# Predictions of a model fitted to DFT for known or invented materials

[ML-r²SCAN+rVV10] Cmce BaSiN2(010) on P63/m Si3N4(10-10): interface dipole = -4.04 eV
[ML-r²SCAN+rVV10] film of cubic YbIn(110) on cubic NbFeSb(110): interface dipole = -0.43 eV